Machine-learning estimates, not calculations

I4/m Hf5Te4 (110) with a Pm-3m PrHg (110) overlayer by ML-r²SCAN+rVV10 → work of separation 1.3 J/m²
F-43m CuI (111)B with a P6_3/mcm Zr5Al3C (0001) overlayer by ML-r²SCAN+rVV10 (remark: this method failed a lab check: work of separation) → work of separation 1.4 J/m²
Rh(111) on HfSi2(101) (C49 structure) by ML-r²SCAN+rVV10 (remark: this method has passed no lab check, and failed one on pairs that react) → work of separation 4.6 J/m²
Pm-3m CoGa(110) on Im-3m Ra(110) by ML-r²SCAN+rVV10 → work of separation 1.7 J/m²